Surrogate-model predictions

We ran surrogate r2SCAN+rVV10 on tetragonal V3B2(100) on monoclinic LuNbO4(110) (remark: this method failed a lab check: work of separation) and found that its work of separation is 2.01 J/m².

When Pnma SrRuO3(100) on Fm-3m Al(110) is calculated with surrogate r2SCAN+rVV10, the work of separation is 2.83 J/m².

We ran surrogate r2SCAN+rVV10 on cubic Ti2C(110) on tetragonal LaOBr(001) (remark: this method failed a lab check: work of separation) and found that its work of separation is 0.69 J/m².

We ran surrogate r2SCAN+rVV10 on Ag(001) on N-ended MoN(11−20) (δ-MoN structure) (remark: this method has passed no lab check, and failed one on pairs that react) and found that its work of separation is 1.15 J/m².

We ran surrogate r2SCAN+rVV10 on Pm-3m LaSn3(110) on I4/mmm NbGa3(112) and found that its work of separation is 1.64 J/m².

When cubic Cr3Si(111) on cubic Ir(100) is calculated with surrogate r2SCAN+rVV10, the work of separation is 5.93 J/m².

We ran surrogate r2SCAN+rVV10 on orthorhombic BaSiN2(010) on monoclinic Ba2ZnO3(001) and found that its work of separation is 0.69 J/m².

When orthorhombic ZrSi2(010) on cubic LaNi2(111) is calculated with surrogate r2SCAN+rVV10, the work of separation is 3.23 J/m².

We ran surrogate r2SCAN+rVV10 on TiB(210) with a Zn(0001) overlayer (remark: this method has passed no lab check, and failed one on pairs that react) and found that its work of separation is 2.64 J/m².

When cubic ZrB12(111) on cubic TiRe(111) is calculated with surrogate r2SCAN+rVV10, the work of separation is 6.29 J/m².

When B-terminated HfB2(0001) with a Sr(111) overlayer is calculated with surrogate r2SCAN+rVV10 (remark: this method has passed no lab check, and failed one on pairs that react), the work of separation is 3.23 J/m².

We ran surrogate r2SCAN+rVV10 on cubic Mo3Ga(111) on rhombohedral SmSI(0001) (remark: this method failed a lab check: work of separation) and found that its work of separation is 0.87 J/m².

We ran surrogate r2SCAN+rVV10 on monoclinic TaSe3(10-1) on hexagonal NiAs(10-11) and found that its work of separation is 0.8 J/m².

We ran surrogate r2SCAN+rVV10 on LiNbO3(11−20) with a La(001) overlayer (remark: this method failed a lab check: a work of adhesion's change between two substrates) and found that its work of separation is 1.84 J/m².

We ran surrogate r2SCAN+rVV10 on P63/mmc Co(0001) on P63mc InN(0001)B (remark: this method failed a lab check: work of separation) and found that its work of separation is 3.21 J/m².

When Fm-3m Ir(111) on F-43m ZnS(110) is calculated with surrogate r2SCAN+rVV10 (remark: this method failed a lab check: work of separation), the work of separation is 1.71 J/m².